# Properties predicted by machine learning for known or invented materials (not first-principles results)

## Pt(001)/Mo2C(111) interface
ML-r2SCAN+rVV10 results
remark: this method failed a lab check
work of separation: 4.45 J/m²

## monoclinic Zn3SbI2Br (space group Pm)
ML-r2SCAN+rVV10, without spin-orbit coupling results
mean electron mass: 0.217 electron masses